Output of a DFT surrogate for known or invented materials (not calculations).

[ML-DFT-r2SCAN] monoclinic titanium niobium nitride TiNbN3 (C2/c), at 300 K: monoisotopic lattice thermal conductivity = 6.1 W/m·K
[ML-r²SCAN+rVV10] monoclinic SiAg2Bi2Te4S5 (Cc): isotope-pure κ_ph at T = 300 K, averaged over directions (BTE, r2SCAN) = 0.42 W/m·K
[ML-r²SCAN+rVV10] monoclinic MgSb2O6 (C2/m), at 300 K: monoisotopic lattice thermal conductivity = 14.3 W/m·K
[ML-r²SCAN+rVV10] monoclinic mercury magnesium telluride HgMg2Te3 (Cc): isotope-pure κ_ph at T = 300 K, averaged over directions (BTE, r2SCAN) = 1.18 W/m·K
[ML-r²SCAN+U] rhombohedral magnesium manganese tungsten oxide Mg2MnWO6 (R3), at 300 K: monoisotopic lattice thermal conductivity = 5.7 W/m·K
[ML-DFT-r2SCAN] CaSO4 (I41/amd), temperature: 300: isotope-pure κ_ph at T = 300 K, averaged over directions (BTE, r2SCAN) = 7.5 W/m·K
[ML-DFT-r2SCAN] trigonal strontium niobium vanadium oxide SrNbVO6 (P3), at 300 K: monoisotopic lattice thermal conductivity = 3.08 W/m·K
[ML-r²SCAN+rVV10] cubic La3SbSe3 (I4132), at 300 K: monoisotopic lattice thermal conductivity = 2.68 W/m·K
[ML-DFT-r2SCAN] triclinic bismuth plutonium oxide Bi4Pu2O11 (P-1), at 300 K: monoisotopic lattice thermal conductivity = 1.41 W/m·K
[ML-r²SCAN+rVV10] triclinic NaRb5Cs2GeP4 (P-1), temperature: 300: isotope-pure κ_ph at T = 300 K, averaged over directions (BTE, r2SCAN) = 0.40 W/m·K
[ML-r²SCAN+U] rhombohedral lead plutonium oxide Pb3PuO6 (R-3), at 300 K: monoisotopic lattice thermal conductivity = 1.56 W/m·K
[ML-r²SCAN+U] CaMn(SO4)2 (C2/m), at 300 K: monoisotopic lattice thermal conductivity = 1.88 W/m·K